Properties predicted by machine learning.

When Hf2WC3 (space group Immm) is calculated with ML-r2SCAN, the elastic shear modulus is 212 GPa. We ran ML-HSE06 on Cu2Sn3O8 (space group C2/m) and found that its electronic contribution to the dielectric constant is 3.92. When the interface between cobalt aluminide (110) and lanthanum scandate (001) is calculated with ML-r2SCAN+rVV10 with HSE06 band edges, the electron barrier height is 2.28 eV. When CaLa2Po4 (space group P2/m) is calculated with ML-r2SCAN+rVV10, the enthalpy of formation is -1.55 eV/atom. We ran ML-HSE06 on Cs5Se2I (112) (space group I4/mcm) (from the bulk band edges) and found that its ionization potential (IP) is 2.95 eV. We ran ML-r2SCAN+rVV10 on a-SiB0.906C1.219 (ρ = 2.604 g/cm³) (remark: a learned potential made the glass) and found that its energy of formation is 0.22 eV/atom. We ran ML-r2SCAN on Zr15Ti5Ag3Sb9As4 (space group Immm) and found that its direction-averaged coefficient of linear thermal expansion (CLTE) at 300 K is 9.8 ppm/K. When P-4m2 AlInAs2(100) [zincblende (110)] on R-3m CdCN2(11-20) is calculated with ML-r2SCAN+rVV10 with HSE06 band edges, the VBO (AlInAs2 − CdCN2) is 1.38 eV. When Ba4PtO6 (space group R-3c) is calculated with ML-r2SCAN, the direction-averaged coefficient of linear thermal expansion (CLTE) at 300 K is 12.7 ppm/K. When the a-Ca0.7Ge0.3O1.3–gallium nitride interface is calculated with ML-r2SCAN with hybrid band edges (remark: a learned potential made the glass; this method failed a lab check), the conduction band offset (barrier for electrons) is 1.28 eV. When BaAu2SiS4 (space group C222_1) is calculated with ML-HSE06, the electronic contribution to the dielectric constant is 5.84. We ran ML-r2SCAN on Mo in Rh at 650 K and found that its grain boundary segregation free energy is -0.16 eV.